ML-DFT (r2SCAN) predicts that Y3Fe5Al19 (Cmcm, #63) has an imaginary part of the relative permittivity at 633 nm of 25.1.
ML-DFT (r2SCAN) gives La2Mg12Pd5 (R-3m, #166) an imaginary part of the relative permittivity at 633 nm of 11.4.
ML-DFT (r2SCAN) gives BaNi2Ge (Pmmn, #59) an imaginary part of the relative permittivity at 633 nm of 15.2.
ML-DFT (r2SCAN) gives Zr2V4Te3C3 (Pmma) an imaginary part of the relative permittivity at 633 nm of 15.5.
ML-DFT (r2SCAN) gives Co18GeSb2Ir2Rh (P-6m2) an imaginary part of the relative permittivity at 633 nm of 29.0.
ML-DFT (r2SCAN) gives Pd4Rh3Ni (I4/mmm, #139) an imaginary part of the relative permittivity at 633 nm of 23.3.
ML-DFT (r2SCAN) gives Ca3CuSi3Ir2 (P-62m) an imaginary part of the relative permittivity at 633 nm of 15.1.
ML-DFT (r2SCAN) predicts that SrCoZn4 (Pmma, #51) has an imaginary part of the relative permittivity at 633 nm of 17.9.
ML-DFT (r2SCAN) predicts that ZnGa4 (P4/nbm, #125) has an imaginary part of the relative permittivity at 633 nm of 36.1.
ML-r2SCAN+rVV10 gives Y2AlSb4 (P-4m2) an imaginary part of the relative permittivity at 633 nm of 14.6.
ML-DFT (r2SCAN) predicts that Rh2ZnB (Pmmn, #59) has an imaginary part of the relative permittivity at 633 nm of 17.2.
ML-r2SCAN+rVV10 predicts that Ba2Ir2Zn (R-3m, #166) has an imaginary part of the relative permittivity at 633 nm of 11.5.
ML-DFT (r2SCAN) predicts that IrPt3Ge4 (P21/m) has an imaginary part of the relative permittivity at 633 nm of 18.7.
ML-DFT (r2SCAN) gives Pt12AlSn3 (P4/mmm, #123) an imaginary part of the relative permittivity at 633 nm of 41.5.
ML-DFT (r2SCAN) gives BaIr3Al2 (P4/mmm, #123) an imaginary part of the relative permittivity at 633 nm of 15.5.
ML-DFT (r2SCAN) gives IrHRh3 (P21/m, #11) an imaginary part of the relative permittivity at 633 nm of 30.7.
ML-DFT (r2SCAN) predicts that Y3FeRu (Pmmn, #59) has an imaginary part of the relative permittivity at 633 nm of 21.0.
ML-DFT (r2SCAN) predicts that NbPdBaB (P4mm, #99) has an imaginary part of the relative permittivity at 633 nm of 13.7.
ML-DFT (r2SCAN) gives Zn2Ag3Ga8 (C2/m) an imaginary part of the relative permittivity at 633 nm of 29.2.
ML-DFT (r2SCAN) gives Na6PdSi2 (Amm2, #38) an imaginary part of the relative permittivity at 633 nm of 13.2.
ML-DFT (r2SCAN) predicts that MgZr3 (Imm2, #44) has an imaginary part of the relative permittivity at 633 nm of 25.6.
ML-DFT (r2SCAN) predicts that CaLa2In2 (I4/mmm, #139) has an imaginary part of the relative permittivity at 633 nm of 17.9.
ML-DFT (r2SCAN) predicts that La2Pd3AgP4 (P-4m2, #115) has an imaginary part of the relative permittivity at 633 nm of 12.1.
ML-DFT (r2SCAN) gives Pd14InSb (P4/mmm) an imaginary part of the relative permittivity at 633 nm of 19.1.
ML-DFT (r2SCAN) predicts that LaY2Mg (P4/mmm) has an imaginary part of the relative permittivity at 633 nm of 19.5.
ML-DFT (r2SCAN) gives DyMg3In7Ni2 (Pm, #6) an imaginary part of the relative permittivity at 633 nm of 28.1.
ML-DFT (r2SCAN) gives TiCoGa4Al (P4/mmm) an imaginary part of the relative permittivity at 633 nm of 20.8.
ML-DFT (r2SCAN) gives ScSe2 (Imma, #74) an imaginary part of the relative permittivity at 633 nm of 3.7.
ML-DFT (r2SCAN) gives Sc2Ni9Ga (P4/mmm, #123) an imaginary part of the relative permittivity at 633 nm of 30.9.
ML-r2SCAN+rVV10 predicts that Sn3SbAs (P63/mmc, #194) has an imaginary part of the relative permittivity at 633 nm of 33.6.
ML-DFT (r2SCAN) predicts that Pd2SeS (P-4m2) has an imaginary part of the relative permittivity at 633 nm of 18.4.
ML-DFT (r2SCAN) gives LaScAl4 (R-3m) an imaginary part of the relative permittivity at 633 nm of 30.0.